These calculated values have been blurred a little, so none is exact

Compound  System  Method  0/-1 level relative to the VBM [eV]
monoclinic HfO2  substitutional tungsten on the hafnium sublattice paired with a missing oxygen atom  approximate HSE06  4.67